ML-r2SCAN+U shifted to the HSE06 gap gives trigonal SrNiTeO6 [P-31c] a direct-transition absorption onset at α = 10 × 10⁴ cm⁻¹ of 3.54 eV. ML-r2SCAN shifted to the HSE06 gap gives trigonal Cs2ZrF6 [P-3m1] a direct-transition absorption onset at α = 10 × 10⁴ cm⁻¹ of 9.36 eV. ML-r2SCAN+rVV10 shifted to the HSE06 gap predicts that orthorhombic ordered Sr0.75Ca0.25O [Pnnm] has a direct-transition absorption onset at α = 10 × 10⁴ cm⁻¹ of 5.51 eV. ML-r2SCAN shifted to the HSE06 gap predicts that orthorhombic KPdZrF7 [Pnna] has a direct-transition absorption onset at α = 10 × 10⁴ cm⁻¹ of 4.69 eV. ML-r2SCAN+U+rVV10 shifted to the HSE06 gap predicts that monoclinic CaCuC10O24 [C2/m] has a direct-transition absorption onset at α = 10 × 10⁴ cm⁻¹ of 4.43 eV. ML-r2SCAN shifted to the HSE06 gap gives SnYAgS3 [Cmcm] a direct-transition absorption onset at α = 10 × 10⁴ cm⁻¹ of 2.81 eV. ML-r2SCAN+rVV10 shifted to the HSE06 gap gives monoclinic Sr2CaUS6 [P2_1/c] a direct-transition absorption onset at α = 10 × 10⁴ cm⁻¹ of 2.82 eV. ML-r2SCAN shifted to the HSE06 gap predicts that trigonal ordered Zr1.5Ti1.5Mn2Cd2PtO12 [P3c1] has a direct-transition absorption onset at α = 10 × 10⁴ cm⁻¹ of 3.72 eV.